Sc3CuGa2 in Cmcm
functional: ML-r2SCAN
reflectivity for light of wavelength 633 nm: 54.4 %

NbV12Cr3NiGe4Ru3 in P1
functional: ML-r2SCAN
estimated band-gap energy (incl. SOC): 0.00 eV